Estimated by a model fitted to DFT

* Ga₂O₃(01-12) (R-3c) on Rb₂PtC₂(10-10) (P-3m1): ML-r²SCAN+rVV10 work of separation per unit area 0.56 J/m²
* Ti₂InN(0001) (P6₃/mmc) on Y₂C(10-14) (R-3m): ML-r²SCAN+rVV10 work of separation per unit area 2.74 J/m²
* RbDyO₂(10-11) (R-3m) on CuBS₂(110) (I-42d): ML-r²SCAN+rVV10 work of separation per unit area 0.66 J/m²
* Mg(0001) bonded to β-NaFeO2-structured LiGaO₂(100): ML-r²SCAN+rVV10 (remark: this method failed a lab check: a work of adhesion's change between two substrates) interface separation energy 1.59 J/m²
* Imma BaAg2(011) on Cmcm CaAg(111): ML-r²SCAN+rVV10 work of separation per unit area 1.11 J/m²
* AuI(001) (P4₂/ncm) on BiInO₃(110) (Pna2₁): ML-r²SCAN+rVV10 work of separation per unit area 0.32 J/m²
* YPt₃(100) (Pm-3m) on CuI(10-10) (P6₃mc): ML-r²SCAN+rVV10 (remark: this method failed a lab check: work of separation) work of separation per unit area 1.75 J/m²
* NbGe₂(0001) (P6₂22) on ZnO₂H₂(010) (P2₁2₁2₁): ML-r²SCAN+rVV10 (remark: this method failed a lab check: work of separation) work of separation per unit area 1.57 J/m²
* ZnSe(110) (F-43m) on AlInAs₂(001) (P-4m2) [zincblende (100)]: ML-r²SCAN+rVV10 work of separation per unit area 0.52 J/m²
* Imm2 Cu2SnTe3(010) on I4/mmm Th2N2Te(103): ML-r²SCAN+rVV10 (remark: this method failed a lab check: work of separation) work of separation per unit area 0.72 J/m²
* Cu₃Au(111) (Pm-3m) on Mo(110) (Im-3m): ML-r²SCAN+rVV10 work of separation per unit area 3.82 J/m²
* La(0001) (P6₃/mmc) on YRh₂(100) (Fd-3m): ML-r²SCAN+rVV10 work of separation per unit area 3.33 J/m²
* Ca(111) bonded to B-terminated aluminium diboride-structured ZrB₂(0001): ML-r²SCAN+rVV10 (remark: this method has passed no lab check, and failed one on pairs that react) interface separation energy 3.89 J/m²
* R-3m NaInSe2(11-20) on Fm-3m ScN(100): ML-r²SCAN+rVV10 work of separation per unit area 0.52 J/m²
* HgIn(01-12) (R-3m) on GeO₂(110) (P4₂/mnm): ML-r²SCAN+rVV10 (remark: this method failed a lab check: work of separation) work of separation per unit area 0.86 J/m²
* PtSb(10-11) (P6₃/mmc) on CsN₃(101) (I4/mcm): ML-r²SCAN+rVV10 (remark: this method failed a lab check: work of separation) work of separation per unit area 0.57 J/m²
* I41/amd WB(001) on Fm-3m Pt(110): ML-r²SCAN+rVV10 work of separation per unit area 4.74 J/m²
* Ti₃InN(100) (Pm-3m) on LaZn₅(10-10) (P6/mmm): ML-r²SCAN+rVV10 work of separation per unit area 2.72 J/m²
* ZrW₂(110) (Fd-3m) on RuSb₂(110) (Pnnm): ML-r²SCAN+rVV10 (remark: this method failed a lab check: work of separation) work of separation per unit area 3.56 J/m²
* Ce(001) bonded to rhombohedral trifluoride-structured AlF₃(11−20): ML-r²SCAN+rVV10 (remark: this method failed a lab check: a work of adhesion's change between two substrates) interface separation energy 0.93 J/m²
* Ho₂O₃(100) (Ia-3) on Rb₂SnCl₆(100) (Fm-3m): ML-r²SCAN+rVV10 work of separation per unit area 0.55 J/m²
* Cmcm TiSi2(001) on P212121 Ag2SiO3(001): ML-r²SCAN+rVV10 (remark: this method failed a lab check: work of separation) work of separation per unit area 2.32 J/m²
* R-3m PdCoO2(0001) on P-3m1 CaMg2Sb2(0001): ML-r²SCAN+rVV10 (remark: this method failed a lab check: work of separation) work of separation per unit area 2.76 J/m²
* P-31m Ta2N(0001) on R-3m CaCN2(01-12): ML-r²SCAN+rVV10 (remark: this method failed a lab check: work of separation) work of separation per unit area 1.41 J/m²